Surrogate-model predictions

According to ML-r2SCAN+rVV10, C2/m AlNbO4(001) on I-42m Ag2ZnSnS4(110) has a work of separation of 0.46 J/m². According to ML-r2SCAN+rVV10, I4/m Nb5Te4(110) on I4/mmm Bi2O2Te(112) (remark: this method failed a lab check: work of separation) has a work of separation of 0.74 J/m². At the ML-r2SCAN+rVV10 level, a tetragonal TaP(001)/orthorhombic IrSi(101) junction shows a work of separation of 4.71 J/m². At the ML-r2SCAN+rVV10 level, an orthorhombic PtSi(100)/hexagonal MoN(10-10) junction shows a work of separation of 2.73 J/m². At the ML-r2SCAN+rVV10 level, a trigonal Pr2O3(0001)/orthorhombic MgTi2O5(001) junction shows a work of separation of 1.52 J/m². According to ML-r2SCAN+rVV10, a cubic K2O(111)/rhombohedral YI3(0001) junction has a work of separation of 0.24 J/m². According to ML-r2SCAN+rVV10, a cubic YPt3(110)/tetragonal Bi2O2Se(103) junction (remark: this method failed a lab check: work of separation) has a work of separation of 1.9 J/m². At the ML-r2SCAN+rVV10 level, an orthorhombic ScSi(001)/cubic FeCo(110) junction shows a work of separation of 3.13 J/m². At the ML-r2SCAN+rVV10 level, a hexagonal C(0001)/cubic SnTe(111) junction (remark: this method failed a lab check: work of separation) shows a work of separation of 0.27 J/m². According to ML-r2SCAN+rVV10, Pm-3m NiAl(110) on Pnnm PtO2(010) (remark: this method failed a lab check: work of separation) has a work of separation of 3.14 J/m². According to ML-r2SCAN+rVV10, fluorite-type CdF2(111) covered by Ir(001) (remark: this method failed a lab check: a work of adhesion's change between two substrates) has a work of separation of 0.89 J/m². At the ML-r2SCAN+rVV10 level, a hexagonal MgB2(10-10)/hexagonal Dy(0001) junction shows a work of separation of 4.43 J/m². According to ML-r2SCAN+rVV10, a monoclinic Al2O3(100)/chalcopyrite MgGeP2(001) junction has a work of separation of 0.49 J/m². At the ML-r2SCAN+rVV10 level, a tetragonal NbAs(001)/cubic CdS(110) junction (remark: this method failed a lab check: work of separation) shows a work of separation of 2.32 J/m². At the ML-r2SCAN+rVV10 level, P63/mmc Cd(10-10) on P6/mmm LaGa2(10-11) shows a work of separation of 1.56 J/m². At the ML-r2SCAN+rVV10 level, a bcc Ta(110)/tetragonal NbAs(001) junction shows a work of separation of 4.97 J/m².